ML-r2SCAN predicts that MgTiCu4C2N6 [Cmc21] has an effective mass (holes) of 1.48 m_e.